Properties predicted by machine learning for known or invented materials

When a-S₅₈Ge₂₃Sb₁₉ is calculated with an ML model of a learned potential, the ρ is 3.51 g cm⁻³.
We ran ML-PBEsol+U on titanium tungsten oxide (TiWO₃) (space group R3̄, rhombohedral) and found that its high-frequency dielectric constant ε∞ is 12.4.
We ran ML-RPBE on a (112)-oriented surface of calcium germanide (Ca₅Ge₃) (space group I4/mcm, tetragonal) and found that its DFT (RPBE) adsorption energy for Cl* is -2.92 eV.
When a (112)-oriented surface of hafnium scandium gold nitride (Hf₇Sc₃AuN₄) (space group I4/mmm, tetragonal) is calculated with ML-r2SCAN, the vacuum work function is 3.36 eV.
We ran ML-r2SCAN+rVV10 on cadmium magnesium telluride (CdMgTe₂) (space group Pna2₁, orthorhombic) (calculated at 300 K) and found that its lattice thermal conductivity without isotope scattering is 3.6 W/mK.
We ran an ML model of a dielectric-dependent hybrid + spin-orbit coupling on the junction between β-(Al₀.₆₂₅Ga₀.₃₇₅)₂O₃ and β-Al₁.₅In₀.₂₅Ga₀.₂₅O₃, strained to β-Al₀.₅Ga₁.₅O₃ (010) (remark: this method failed a lab check) and found that its CBO (β-Al₁.₅In₀.₂₅Ga₀.₂₅O₃ − β-Al₁.₂₅Ga₀.₇₅O₃) is -0.38 eV.
When CaLa2Te2Se2 (space group P2/m) is calculated with ML-r2SCAN and r2SCAN+rVV10, the high-frequency dielectric constant ε∞ is 6.48.
When Pr_Hf in Hf₃N₄ (trihafnium tetranitride) (space group Pnma, orthorhombic) is calculated with ML-r2SCAN with HSE06 band edges (remark: further charges may be stable; 4f levels left out), the (−/0) defect level above the top of the valence band is 0.00 eV.